# Values estimated by a neural network for materials that may not exist (not first-principles results)

Crystal  Symmetry  Case  Functional  Remark  Result
amorphous Mg0.7Sc0.3O1.15 on monolayer MoTe2  -  -  ML-r²SCAN with hybrid band edges  a learned potential made the glass; this method failed a lab check  electron barrier 2.64 eV
HfO2/PtW interface  -  -  ML-r²SCAN  a learned potential made the glass; this method failed a lab check  effective work function 4.39 eV
Na2Pb3Br8  C2/m  -  ML-r²SCAN+rVV10  -  electron effective mass 0.60 m_e
LaDyO3  Pnma  La_Dy + Dy_La antisite pair, charge: 0  ML-r²SCAN  -  energy to exchange two nearby atoms 1.01 eV
Zr  P63/mmc  dilute solid solution of manganese  ML-r²SCAN  -  heat of solution from its element 0.36 eV
RbInTeSe  Fmmm  -  ML-r²SCAN+rVV10  -  shear modulus 9.2 GPa
Ag2AuPuO6  C2/m  -  ML-r²SCAN  -  hole mass 2.51 m_e
two-layer Na2Pd(OH)6  -  -  ML-r²SCAN+rVV10  this method failed a lab check  work of separation 0.602 J/m²
junction between InAs and InAlAs (In fraction 0.5) on Al0.375Ga0.625Sb(001)  -  -  ML-HSE06 + spin-orbit coupling  this method failed a lab check  hole barrier from the first layer into the second 0.09 eV
HfPtIr(110) surface  P4/nmm  -  ML-r²SCAN  -  work function 4.54 eV
Ba2CuInO3S  P4/nmm  (101) surface, from the bulk band edges  ML-r²SCAN  -  ionization potential 3.05 eV
CuAl3P2Se2  P-4m2  Si(P)  ML-HSE  further charges may be stable  transition level above valence band (0/-1) 0.44 eV